Machine-learning estimates, not calculations

ML-r2SCAN+rVV10 predicts that TaC(100) grown on TiB2(0001) has a work of separation of 4.69 J m⁻². ML-r2SCAN+rVV10 predicts that TmOI(001) grown on RbYS2(11-20) has a work of separation of 0.27 J m⁻². ML-r2SCAN+rVV10 predicts that Pb(100) grown on β-W(100) has a work of separation of 2.63 J m⁻². ML-r2SCAN+rVV10 gives Pt2Si(101) grown on Pt2Ge(10-11) a work of separation of 2.94 J m⁻². ML-r2SCAN+rVV10 predicts that TiC(100) grown on VNi3(001) has a work of separation of 4.09 J m⁻². ML-r2SCAN+rVV10 gives CoAl(110) grown on LuPd(111) a work of separation of 3.25 J m⁻². ML-r2SCAN+rVV10 predicts that TiTc(110) grown on Ca3AsN(100) (remark: this method failed a lab check: work of separation) has a work of separation of 1.1 J m⁻². ML-r2SCAN+rVV10 predicts that Co2MnGa(100) grown on TiN(100) has a work of separation of 2.94 J m⁻².